Machine-learning estimates for possibly hypothetical materials.

Formula  Space group  Functional  Remark  top zone-centre optical mode [cm⁻¹]
intermetallic Ta₃Sn  Pm3̄n  ML-r2SCAN  without LO-TO splitting  191